These calculated values have been blurred a little, so none is exact

monoclinic ZrO2, Al_Zr-Al_Zr pair
functional: approximate HSE06
remark: the host may rearrange around Al_Zr–Al_Zr(+1); a lower state of Al_Zr–Al_Zr(+1) may be missing; the host may rearrange around Al_Zr(+1)
defect-pair binding energy for Al_Zr(0) + Al_Zr(+1) → Al_Zr–Al_Zr(+1): 2.55 eV

polar orthorhombic HfO2, In on interstitial sites [+3]
functional: approximate r2SCAN
remark: r2SCAN's barrier changed by +0.53 eV from the smaller supercell to the larger, so it may not be converged in the cell's size
migration barrier (along [0 0 1]): 2.4 eV

In2O3, P atom at an interstitial site, q = +5, bixbyite
functional: approximate r2SCAN
remark: r2SCAN's barrier changed by -0.57 eV from the smaller supercell to the larger, so it may not be converged in the cell's size
migration barrier (in all three dimensions): 1.84 eV

α-Al2O3 [R-3c], F_O substitution paired with a Mg_Al substitution
functional: approximate HSE06
(+1/0) level measured from the valence band maximum: 0.34 eV